Q: What does ML-HSE06 give for CoMgTe2 [P3m1]?
A: The reflectance below the gap is 0.199.

Task: estimate the ML-HSE06 result for CsMo2O8Y [P2/c].
Answer: reflectance below the gap 0.081